ML estimates

We ran ML-r2SCAN+rVV10 on CaIn2P2(10-10) (P6_3/mmc) with a BeO(11-20) (P6_3mc) overlayer (remark: this method failed a lab check) and found that its ideal work of separation is 0.34 J m-2. We ran ML-r2SCAN+rVV10 with HSE06 band edges on CsGeI3(11-20) (R3m) with a Hf2S(0001) (P6_3/mmc) overlayer (remark: this method failed a lab check) and found that its electron barrier height is 0.91 eV. When Li6MnO4 (P63mc) is calculated with ML-r2SCAN+U and HSE06, the εs is 9.0. We ran ML-r2SCAN+rVV10 on a-Si–La–B–O–N (30.1 at.% Si, 5 at.% La, 3.5 at.% B, 38 at.% O and 23.3 at.% N) (remark: a learned potential made the glass) and found that its mass density is 3.19 g/cm^3. When La3GaO6 (Cmc21) is calculated with ML-r2SCANh (remark: without LO-TO splitting), the top zone-centre optical mode is 639 cm-1. When Zr2MoS6 (No. 2) is calculated with ML-r2SCAN+U and HSE06, the εs is 20.7. When Fe10Ir3Pt9C (No. 20) is calculated with ML-r2SCAN meta-GGA, the bulk resistivity at room temperature is 35.4 micro-ohm cm. When the (110) surface of Y5AlSi2 (I4/mcm) is calculated with ML-r2SCAN meta-GGA, the vacuum work function is 3.00 eV. We ran ML-r2SCAN+rVV10 on Rb2Ge3P3 (C2/m) and found that its estimated electronic band gap is 1.55 eV. When a stack of two La2PI2 monolayers is calculated with ML-r2SCAN+rVV10 (remark: this method failed a lab check), the W_sep is 0.207 J m-2. When the (100) surface of CuAsSSe (P21/c) is calculated with ML-r2SCAN meta-GGA, the ionization energy is 4.94 eV. When ScCo2/c-BN(001) is calculated with ML-r2SCAN with HSE06 band edges (remark: this method failed a lab check), the electron barrier height is 3.54 eV. We ran ML-HSEsol on Na6Mg3Cd3Si6P14 (No. 82) (remark: without LO-TO splitting) and found that its top zone-centre optical mode is 514 cm-1. When AlNbO4(001) (C2/m) with a NbGa3(001) (I4/mmm) overlayer is calculated with ML-r2SCAN+rVV10 with HSE06 band edges (remark: this method failed a lab check), the electron barrier height is 0.68 eV. When an amorphous SiO2/HfO2 stack with a layer of cerium oxide at a cation areal density of 3.6×10¹⁴ cm⁻² is calculated with ML-r2SCAN meta-GGA (remark: a learned potential made the glass; this method failed a lab check; the HfO2 is largely crystalline), the ΔVT is -0.486 V. We ran ML-r2SCAN+rVV10 with HSE06 band edges on a film of SrHBr(001) (P4/nmm) on Ge(110) (Fd-3m) and found that its ΔEv (SrHBr relative to Ge) is -2.32 eV. When the InAs/In0.125Al0.875As0.5Sb0.5 heterojunction grown on GaSb(001) is calculated with ML-HSE06 with spin–orbit coupling (remark: this method failed a lab check), the ΔEc (In0.125Al0.875As0.5Sb0.5 relative to InAs) is 1.16 eV. We ran ML-r2SCAN+rVV10 with HSE06 band edges on a film of Cu3TaSe4(110) (P-43m) on SiO2(10-10) (P3_221) and found that its ΔEv (Cu3TaSe4 relative to SiO2) is 3.51 eV. We ran ML-r2SCAN meta-GGA on a-Si–Al–La–O–N (21.8 at.% Si, 9 at.% Al, 8.2 at.% La, 44.6 at.% O and 16.5 at.% N) (remark: a learned potential made the glass) and found that its ε(0) is 10.8. When the Be_B defect in lithium orthothioborate (No. 62) (growth conditions giving the lowest defect formation energy) is calculated with ML-r2SCAN with HSE06 band edges (remark: further charges may be stable), the defect formation energy E^f for a mid-gap Fermi level is 0.46 eV. We ran ML-r2SCAN meta-GGA on BaScGa3O7 (No. 35) and found that its hole effective mass mp* is 4.8 m_e. We ran ML-r2SCAN meta-GGA on Ho on ZnO(0001) and found that its interfacial energy is -7.10 J m-2. We ran ML-r2SCAN meta-GGA on the (112) facet of AlCoNiRhH4 (No. 119) and found that its vacuum work function is 4.77 eV. When Pd on AlGaN2(10-10) is calculated with ML-r2SCAN with HSE06 band edges (remark: this method failed a lab check), the electron barrier height is 2.39 eV. We ran an ML model of a learned potential on a-Al–Si–La–O–N (16.4 at.% Al, 15.6 at.% Si, 7 at.% La, 50 at.% O and 11 at.% N) and found that its mass density is 3.55 g/cm^3. When K5NaCl6 (No. 2) is calculated with ML-r2SCAN+rVV10, the hole effective mass mp* is 5.8 m_e. When the In0.375Al0.625P/Al0.75Ga0.25As heterojunction grown on Ge(110) is calculated with ML-HSE06 with spin–orbit coupling (remark: this method failed a lab check), the ΔEv (In0.375Al0.625P relative to Al0.75Ga0.25As) is -0.41 eV. We ran ML-HSE06 hybrid DFT on Na5Ag3Ti4O12 (No. 12) (remark: without LO-TO splitting) and found that its top zone-centre optical mode is 759 cm-1. When Ba9Y3Mg3AlFe8O32 (No. 2) is calculated with ML-r2SCAN meta-GGA, the estimated electronic band gap is 0.04 eV. We ran ML-r2SCAN+rVV10 with HSE06 band edges on La2Hf2O7(110) (Fd-3m) with a Ti(0001) (P6_3/mmc) overlayer (remark: this method failed a lab check) and found that its electron barrier height is 1.64 eV. When Y4B4O11F2 (R-3m) is calculated with ML-r2SCAN meta-GGA, the bulk modulus B0 is 154 GPa. We ran ML-r2SCAN+rVV10 with HSE06 band edges on Pbcm TlF(100) on Pnma MoO3(100) and found that its ΔEv (TlF relative to MoO3) is 2.42 eV.